Estimates for ideal, clean interfaces

Q: What does estimated r2SCAN+rVV10 give for the Ruddlesden-Popper Ca3Ti2O7(100)/α-B6O(01-12) interface?
A: The W_sep is 2.14 J m⁻².

Q: What does estimated r2SCAN+rVV10 give for Fm-3m TaN(100) on Im-3m Cs(100)?
A: The W_sep is 0.44 J m⁻².

Task: estimate the estimated r2SCAN+rVV10 result for Hf(0001) on VB(111) (CrB structure) (remark: this method has passed no lab check, and failed one on pairs that react).
Answer: W_sep 4.64 J m⁻²

Task: estimate the estimated r2SCAN+rVV10 result for I41md TaP(001) on Fm-3m CaSe(100) (remark: this method failed a lab check: work of separation).
Answer: W_sep 1.48 J m⁻²

Task: estimate the estimated r2SCAN+rVV10 result for the tetragonal TiGa3(101)/B2 YAg(100) interface.
Answer: W_sep 3.02 J m⁻²

Task: estimate the estimated r2SCAN+rVV10 result for P63/mmc Tc(0001) on Fm-3m CaO(100) (remark: this method failed a lab check: work of separation).
Answer: W_sep 1.18 J m⁻²

Task: estimate the estimated r2SCAN+rVV10 result for the trigonal Si3N4(10-10)/perovskite YScO3(001) interface.
Answer: W_sep 3.52 J m⁻²

Task: estimate the estimated r2SCAN+rVV10 result for the monoclinic TiO(001)/hexagonal WC(11-20) interface.
Answer: W_sep 3.22 J m⁻²